Estimated by a model fitted to DFT

## o-HfO2 [Pca21], nearest-neighbor pair of a vacant O site and substitutional Li on the Hf sublattice
estimated HSE06 results
complex binding energy for total charge -5: -0.54 eV

## HfZrO4 [Pc], complex of carbon in place of one hafnium atom and an extra, interstitial lithium atom, an ordered alloy
ML-HSE06 results
binding energy (positive if they attract) (C_Hf(+2) + Li_i(+1) → C_Hf–Li_i(+3)): 0.95 eV